ML estimates (not calculations).

ML-r²SCAN run on amorphous Se53La47 oxynitride with 8% N (remark: a learned potential made the glass) finished: estimated electronic gap counting tail states = 3.1 eV
ML-r²SCAN+D3 run on amorphous Te56Sb44 (remark: a learned potential made the glass) finished: estimated bandgap without tail states = 0.9 eV
ML-HSE run on amorphous Si39Sr39Ti22 oxynitride with 37% N (remark: a learned potential made the glass) finished: estimated electronic gap counting tail states = 3.4 eV
ML-HSE run on amorphous S54As34Ga9Si3 (remark: a learned potential made the glass) finished: estimated bandgap without tail states = 2.4 eV